Estimated by a model fitted to DFT

ML-DFT-HSE06 predicts that N on C's site next to interstitial Cr in 4H-SiC [P63mc] has a binding energy Eb (isolated defects minus complex) for (N_C–Crᵢ)••• formed from N_C• + Crᵢ•• of -1.02 eV.
ML-DFT-HSE06 gives Ga on O's site next to Na on Si's site in Si2N2O [Cmc21] a binding energy Eb (isolated defects minus complex) for (Ga_O–Na_Si)× formed from Ga_O• + Na_Si′ of 5.23 eV.